| crystal | symmetry | case | functional | remark | result |
|---|---|---|---|---|---|
| tetragonal RhPt$_{9}$Sn$_{2}$ | P4/mmm | (103) face | an ML model of the study of adsorption in HSE06+D4 (starting from r2SCAN's structures) | - | oxygen adsorption energy E$_{ads}$ at the HSE06-D4 level 0.89 eV |
| GeSiAs glass (atomic ratio Ge:Si:As = 34:6:60) | - | - | ML-r2SCAN+rVV10 | a learned potential made the glass | Young's modulus 47.1 GPa |
| face-centered cubic rhodium | - | isolated Sc impurity | ML-DFT-r2SCAN | - | E$_{sol}$ relative to the pure solute element -2.36 eV |
| HScGeO4 | Pnma | - | ML-DFT-r2SCAN | - | m$_{e}$* 0.66 m₀ |
| monoclinic C$_{2}$H$_{6}$MnO$_{6}$ | P2$_{1}$/c | - | ML-r2SCAN+U+rVV10 | - | compression modulus 28.4 GPa |
| film of ZrRu$_{2}$ on Si(001) | - | - | ML-r2SCAN with HSE06 band edges | this method failed a lab check | n-type Schottky barrier height 0.41 eV |
| tetragonal Y$_{6}$Sc$_{2}$Al | P4$_{2}$/mnm | (110) face | ML-DFT-r2SCAN | - | surface energy σ 1.09 J/m² |
| cation-ordered wurtzite Zn$_{3}$WN$_{4}$ | - | C$_{\mathrm{N}}$ | ML-DFT-HSE06 | further charges may be stable | transition level ε(-1/0) measured from the VBM 0.95 eV |
| orthorhombic K$_{3}$In$_{2}$Sb$_{2}$ | Immm | - | ML-r2SCAN+rVV10 | - | predicted energy band gap 0.00 eV |
| orthorhombic Ti$_{2}$Nb$_{4}$C$_{3}$Al$_{3}$ | Fmm2 | - | ML-DFT-r2SCAN | - | E$_{f}$ -0.65 eV/atom |
| V(110) on In2O3(110) (bixbyite structure) | - | - | ML-r2SCAN+rVV10 with HSE06 band edges | - | n-type Schottky barrier height -0.62 eV |
| film of Pd$_{3}$Pb on diamond(001) | - | - | ML-r2SCAN with HSE06 band edges | this method failed a lab check | n-type Schottky barrier height 4.30 eV |
| Cs2HgMnF6 | Fm-3m | - | ML-r2SCAN+U+rVV10 | - | hole effective mass m$_{p}$* 1.23 m₀ |
| K(110) on BeAl2O4(101) (olivine structure) | - | - | ML-r2SCAN+rVV10 with HSE06 band edges | - | n-type Schottky barrier height 3.40 eV |
| BaSr2Zn3O3 | Pm-3m | - | ML-DFT-r2SCAN | - | ħω_p 3.17 eV |
| monoclinic MnSn$_{2}$Br$_{6}$ | C2/m | (100) face, from the bulk band edges | ML-r2SCAN+rVV10 | - | VBM depth below vacuum 6.24 eV |
| amorphous Co69W24La7 | - | - | ML-DFT-r2SCAN | a learned potential made the glass | mass per unit volume 11.51 g/cm3 |
| rhombohedral Sn$_{2}$SeI$_{2}$ | R$\bar{3}$m | H$_{\mathrm{i}}$ | an ML model of the study of a defect (r2SCAN+rVV10, against HSE06's band edges) | further charges may be stable | defect formation energy (DFE) with E$_{F}$ at the center of the band gap, under defect-favoring growth conditions 1.45 eV |
| Cd dissolved in Cu at 450 K | - | - | ML-DFT-r2SCAN | - | segregation free energy at grain boundaries (ΔF$_{seg}$) -0.52 eV |
| film of CaSi on Ga$_{2}$AsP(001) | - | - | ML-DFT-r2SCAN | - | interfacial energy σ -0.43 J/m² |
| GdMg6In4 | R-3m | - | ML-DFT-r2SCAN | - | shear modulus 24.0 GPa |
| BL NbO$_{2}$Cl$_{2}$ | - | - | ML-r2SCAN+rVV10 | this method failed a lab check | work of separation W$_{sep}$ 0.211 J/m² |
| triclinic LiAl(IO$_{3}$)$_{4}$ | P$\bar{1}$ | - | ML-r2SCAN+rVV10 | - | hole effective mass m$_{p}$* 4.1 m₀ |
| triclinic CsCeBr$_{4}$ | P$\bar{1}$ | - | ML-DFT-r2SCAN | - | Tr(κ$_{L}$)/3 of the isotopically pure material at 300 K (BTE, r2SCAN functional) 0.43 W/mK |